Machine-learning estimates, not calculations

[ML-r²SCAN+rVV10] P-6m2 MoC(11-20) on a Cmc2_1 Ge2ON2(100) substrate (remark: this method failed a lab check: work of separation): W_sep = 3.11 J m-2
[ML-r²SCAN+rVV10] P-3m1 Ti2O(10-10) on a Fm-3m MgO(100) substrate (remark: this method failed a lab check: work of separation): W_sep = 1.78 J m-2
[ML-r²SCAN+rVV10] Pm-3m FeRh(100) on a Pnma BaCeO3(001) substrate (remark: this method failed a lab check: work of separation): W_sep = 2 J m-2
[ML-r²SCAN+rVV10] Pnnm CrB4(100) on a Pnma Ir3Si4(100) substrate: W_sep = 4.06 J m-2